Rough figures, taken from calculations and perturbed at random

| crystal | symmetry | system | method | remark | result |
|---|---|---|---|---|---|
| α-aluminum oxide | R-3c, #167 | C dopant on an O site paired with a C dopant on an O site | approximate HSE06 | C_O–C_O(-4) may not be converged; a level of C_O–C_O may be missing | binding energy Eb (n-type limit, EF = Ec, energy released on pairing) -0.01 eV |
| wurtzite AlN | P63mc | Be on Al's site next to Ca on Al's site | approximate HSE06 | - | binding energy Eb (Be_Al′ + Ca_Al^{×} ⇌ (Be_Al-Ca_Al)′, energy released on pairing) 0.63 eV |
| ferroelectric orthorhombic hafnia | - | native O interstitial paired with a Ti dopant on a Hf site | approximate HSE06 | - | binding energy Eb (Ti_Hf′′ + O_i′′ ⇌ (Ti_Hf-O_i)′′′′, energy released on pairing) -0.39 eV |
| diamond cubic Si | Fd-3m | Ge on Si's site next to interstitial Na | approximate HSE06 | - | binding energy Eb (Ge_Si^{×} + Na_i^{•} ⇌ (Ge_Si-Na_i)^{•}, energy released on pairing) 0.4 eV |